Estimated by a model fitted to DFT

| crystal | symmetry | case | functional | remark | result |
|---|---|---|---|---|---|
| o-HfO2 | Pca21 | vacant O site beside substitutional W on the Hf sublattice | ML-HSE06 | shallow levels aren't counted | energy of the -4/-6 transition above the valence band top 5.83 eV |
| 4H-SiC | - | diffusing In interstitials carrying total charge +3 | ML-r2SCAN | - | energy barrier for diffusion (excluding formation) 2.35 eV |
| Al2O3 | C2/m | -1 state of vacancy-assisted Sb on Al sites (with V_Al), θ-phase | ML-predicted r2SCAN | - | diffusion barrier 3.07 eV |
| wurtzite GaN | P63mc | Ba on Ga's site next to interstitial Ni | ML-HSE06 | - | complex binding energy for total charge -1 0.38 eV |